Estimates for ideal, clean interfaces

## C2/m Sr2Ru3O10(100) on Pnma Ca3SiO(110)
ML-r2SCAN+rVV10 results
remark: this method failed a lab check: work of separation
work of separation: 3.21 J/m²

## Cu(111)/O-terminated PtCoO2(0001) interface
ML-r2SCAN+rVV10 results
remark: this method has passed no lab check, and failed one on pairs that react
work of separation: 2.96 J/m²